Approximate values: calculated results with some random noise added.

The approximate r2SCAN meta-GGA number for the W_sep (unrelaxed) of largely disordered Y3Pt on amorphous ZrO2 (remark: a learned potential made the glass) is about 5.10 J m-2.
For Bi₃Pt/a-SiO₂ (remark: a learned potential made the glass), approximate r2SCAN meta-GGA gives the W_sep (unrelaxed) as about 0.20 J m-2.
This section concerns 1L-HfSe₂/Nb₂CS₂, whose Wad (unrelaxed) in approximate r²SCAN+rVV10 is about 0.18 J m-2.
For a system consisting of crystalline MoPd on amorphous HfO2 with 7 O/nm² between them (remark: a learned potential made the glass), the approximate r2SCAN meta-GGA W_sep (unrelaxed) is about 3.05 J m-2.
Method: approximate r2SCAN meta-GGA; property: W_sep (unrelaxed); structure: largely disordered Al₃Y/a-HfO₂, interfacial oxygen 7 nm⁻² (remark: a learned potential made the glass); value: 3.7 J m-2.
The approximate r2SCAN meta-GGA functional places the W_sep (unrelaxed) for Tl₃Ir/a-Al₂O₃ (remark: a learned potential made the glass) at about 0.68 J m-2.
The approximate r2SCAN meta-GGA prediction for the W_sep (unrelaxed) of PtSr on amorphous HfO2 (remark: a learned potential made the glass) is 1.97 J m-2.
System: CdSb on amorphous SiO2 (remark: a learned potential made the glass); functional: approximate r2SCAN meta-GGA; W_sep (unrelaxed): about 0.30 J m-2.
Going by approximate r2SCAN meta-GGA, the W_sep (unrelaxed) for crystalline Ru3Os on amorphous Al2O3 (remark: a learned potential made the glass) should be 1.77 J m-2.
The predicted W_sep (unrelaxed) for La3Nb on amorphous ZrO2 (remark: a learned potential made the glass), using approximate r2SCAN meta-GGA, is 3.5 J m-2.
For 1L-Sb₂Te₃/molybdenum (110) (remark: the sheet didn't stay whole), the Wad (unrelaxed) at the approximate r²SCAN+rVV10 level of theory is 2.0 J m-2.
Note on 1L-WSSe (Se side down)/yttrium (0001): Wad (unrelaxed) with approximate r²SCAN+rVV10 is about 1.10 J m-2.
According to approximate r2SCAN meta-GGA, the W_sep (unrelaxed) for Nb₃Mg/a-SiO₂ (remark: a learned potential made the glass) equals about 1.8 J m-2.
The Wad (unrelaxed) that approximate r²SCAN+rVV10 assigns to 1L-SnSe₂/aluminum (110) (remark: the sheet didn't stay whole) is about 6.2 J m-2.
Estimated Wad (unrelaxed) for 1L-ZrNCl/indium (101) (approximate r²SCAN+rVV10): about 0.4 J m-2.
When 1L-BiOI/nickel monoaluminide (110) is treated with approximate r²SCAN+rVV10, the Wad (unrelaxed) is 0.34 J m-2.
If you need the W_sep (unrelaxed) for crystalline Hf3WN4 on amorphous HfO2 (remark: a learned potential made the glass), approximate r2SCAN meta-GGA gives about 1.13 J m-2.
The approximate r2SCAN meta-GGA value of the W_sep (unrelaxed) for Mg₃Ta/a-SiO₂ (remark: a learned potential made the glass) is 1.17 J m-2.
